Machine-learning estimates, not calculations

compound; space group; system; method; remark; result
wurtzite AlN; P63mc; Ba on Al's site next to C on Al's site; surrogate hybrid DFT (HSE06); shallow levels aren't counted; transition level ε(-3/-4) measured from the VBM 5.6 eV
monoclinic HfO₂; P2₁/c; complex formed by the hafnium vacancy and aluminum incorporated on the hafnium sublattice; ML-hybrid DFT (HSE06); shallow levels aren't counted; transition level ε(-1/-3) measured from the VBM 2.05 eV
wurtzite ZnO; P6₃mc; complex formed by titanium incorporated on the zinc sublattice and indium incorporated on the zinc sublattice; ML-hybrid DFT (HSE06); shallow levels aren't counted; transition level ε(+2/+1) measured from the VBM 2.33 eV
rutile SnO₂; -; complex formed by zinc incorporated on the tin sublattice and hafnium incorporated on the tin sublattice; ML-hybrid DFT (HSE06); shallow levels aren't counted; transition level ε(-1/-2) measured from the VBM 1.43 eV
bixbyite In₂O₃; -; complex formed by calcium incorporated on the indium sublattice and beryllium incorporated on the indium sublattice; ML-predicted hybrid DFT (HSE06); shallow levels aren't counted; transition level ε(+2/+1) measured from the VBM 0.17 eV
alpha-Al₂O₃; -; complex formed by sulfur incorporated on the oxygen sublattice and phosphorus incorporated on the aluminum sublattice; ML-predicted hybrid DFT (HSE06); shallow levels aren't counted; transition level ε(+2/0) measured from the VBM 4.78 eV
β-Si₃N₄; -; complex formed by lanthanum incorporated on the silicon sublattice and aluminum incorporated on the silicon sublattice; ML-estimated hybrid DFT (HSE06); shallow levels aren't counted; transition level ε(0/-1) measured from the VBM 1.12 eV
4H-SiC; -; complex formed by interstitial vanadium and chlorine incorporated on the carbon sublattice; ML-predicted hybrid DFT (HSE06); shallow levels aren't counted; transition level ε(+2/+1) measured from the VBM 2.08 eV
zinc-blende GaAs; F4̄3m; complex formed by interstitial carbon and copper incorporated on the gallium sublattice; surrogate hybrid DFT (HSE06); shallow levels aren't counted; transition level ε(0/-1) measured from the VBM 0.78 eV
2H-MoS₂; -; complex formed by the molybdenum vacancy and arsenic incorporated on the molybdenum sublattice; ML-hybrid DFT (HSE06); shallow levels aren't counted; transition level ε(-2/-3) measured from the VBM 1.28 eV
beta-Ga₂O₃; -; complex formed by interstitial copper and beryllium incorporated on the gallium sublattice; estimated hybrid DFT (HSE06); shallow levels aren't counted; transition level ε(+2/+1) measured from the VBM 0.48 eV
rhombohedral LaAlO₃; R3̄c; complex formed by tungsten incorporated on the lanthanum sublattice and sodium incorporated on the lanthanum sublattice; ML-predicted hybrid DFT (HSE06); shallow levels aren't counted; transition level ε(+3/+2) measured from the VBM 0.01 eV
monoclinic ZrO2; P21/c; C on Zr's site next to N on O's site; ML-hybrid DFT (HSE06); shallow levels aren't counted; transition level ε(+7/+5) measured from the VBM 0.38 eV
zinc-blende SiGe; F4̄3m; complex formed by iodine incorporated on the germanium sublattice and aluminum incorporated on the germanium sublattice, long-range-ordered alloy; surrogate hybrid DFT (HSE06); shallow levels aren't counted; transition level ε(+1/0) measured from the VBM 0.79 eV
α-quartz SiO2; P3221; P on O's site next to Sn on Si's site; ML-hybrid DFT (HSE06); shallow levels aren't counted; transition level ε(+1/0) measured from the VBM 2.97 eV
A-La₂O₃; -; complex formed by the lanthanum self-interstitial and interstitial hydrogen; ML-hybrid DFT (HSE06); shallow levels aren't counted; transition level ε(-1/-2) measured from the VBM 5.05 eV
Cu2O; Pn-3m; B on Cu's site next to Ga on Cu's site; ML-estimated hybrid DFT (HSE06); shallow levels aren't counted; transition level ε(+1/0) measured from the VBM 1.37 eV
anatase (TiO₂); -; complex formed by interstitial copper and manganese incorporated on the titanium sublattice; surrogate hybrid DFT (HSE06); shallow levels aren't counted; transition level ε(+4/+3) measured from the VBM 0.66 eV
periclase (MgO); -; complex formed by interstitial copper and iron incorporated on the magnesium sublattice; ML-hybrid DFT (HSE06); shallow levels aren't counted; transition level ε(+1/0) measured from the VBM 5.28 eV
HfZrO₄; Pc; complex formed by gallium incorporated on the zirconium sublattice and boron incorporated on the hafnium sublattice, long-range-ordered alloy; surrogate hybrid DFT (HSE06); shallow levels aren't counted; transition level ε(0/-2) measured from the VBM 1.41 eV
CuAu-I ordered InGaAs₂; -; complex formed by sodium incorporated on the indium sublattice and silver incorporated on the gallium sublattice, long-range-ordered alloy; ML-estimated hybrid DFT (HSE06); shallow levels aren't counted; transition level ε(-1/-2) measured from the VBM 0.28 eV
2H-WS2; P63/mmc; Mo on W's site next to Na on W's site; ML-estimated hybrid DFT (HSE06); shallow levels aren't counted; transition level ε(-1/-2) measured from the VBM 0.7 eV
HfSiO₄; I4₁/amd; complex formed by zinc incorporated on the silicon sublattice and titanium incorporated on the silicon sublattice; ML-estimated hybrid DFT (HSE06); shallow levels aren't counted; transition level ε(-1/-2) measured from the VBM 1.72 eV
InGaZnO4; P2/m; Na on Zn's site next to interstitial O, an ordered alloy; estimated hybrid DFT (HSE06); shallow levels aren't counted; transition level ε(0/-1) measured from the VBM 1.38 eV